ML estimates:

formula, space group, functional, Im ε_inter at ħω = 5 eV
Sc₄Ni₇Sn₆Pd, P6/m, ML-r2SCAN, 9
Si₁₂Ag₃Rb, P4/mmm, ML-r2SCAN, 10
Sm₆AlTe₂, P6̄m2, ML-r2SCAN+rVV10, 7.3
ordered La₃Mg₁.₇₅Cd₀.₂₅Sb₄, P3̄1m, ML-r2SCAN+rVV10, 9
Ba₂Ti₉InBi₁₂, Fmmm, ML-r2SCAN+rVV10, 10
LaAl₈Zn₃B₄Ru₈, P4/mmm, ML-r2SCAN, 11
Rh₅SnAs, P4/mmm, ML-r2SCAN, 6.9
Sc3USn12, P4/mmm, ML-r2SCAN, 7.1